Properties predicted by machine learning for possibly hypothetical materials.

1. As impurity in Ru at T = 800 K: ML-DFT-r2SCAN free energy of segregation to grain boundaries -0.9 eV
2. Co in Pt at 500 K: ML-DFT-r2SCAN free energy of segregation to grain boundaries 0.0 eV
3. P solute in hcp Co at 750 K: ML-DFT-r2SCAN free energy of segregation to grain boundaries -0.8 eV
4. Pd impurity in Al at T = 500 K: ML-DFT-r2SCAN free energy of segregation to grain boundaries -0.4 eV